Output of a DFT surrogate.

| formula | symmetry | system | method | remark | result |
|---|---|---|---|---|---|
| Pnma HfSi(110) on Pmc21 AlGaN2(010) [wurtzite (10-10)], fit 2 | - | - | ML-r2SCAN+rVV10 with HSE06 band edges | this method failed a lab check | φ<sub>Bn</sub> 1.84 eV |
| amorphous P<sub>2</sub>O<sub>5</sub>–La<sub>2</sub>O<sub>3</sub> (62 mol% P<sub>2</sub>O<sub>5</sub>, 38 mol% La<sub>2</sub>O<sub>3</sub>) | - | - | ML-r2SCAN with HSE06's shift | a learned potential made the glass; this method failed a lab check | predicted Tauc optical gap 6.78 eV |
| amorphous Si35Ca30Al18B17 oxynitride with 28% N | - | - | ML-r2SCAN with HSE06's shift | a learned potential made the glass; this method failed a lab check | predicted Tauc optical gap 5.27 eV |
| P63/mmc Be(0001) on P63/mmc YCuO2(11-20), fit 3 | - | - | ML-r2SCAN+rVV10 with HSE06 band edges | this method failed a lab check | φ<sub>Bn</sub> 2.01 eV |
| Y3Si5 on c-BN(001) | - | - | ML-r2SCAN with HSE06 band edges | this method failed a lab check | φ<sub>Bn</sub> 3.31 eV |
| SrBi2Sc2O7 | R32 | - | ML-r²SCAN | - | predicted E<sub>g</sub> 3.52 eV |
| barium calcium tin selenide Ba<sub>2</sub>CaSnSe<sub>4</sub> | #10 | paired Ba-on-Sn and Sn-on-Ba antisites, charge: 0 | ML-r2SCAN+rVV10 | - | defect formation energy E<sub>form</sub> of a closely spaced antisite pair -0.30 eV |
| Lu2NiTiO6 | P2221 | - | ML-r2SCAN+U | - | effective mass of electrons 7.6 m0 |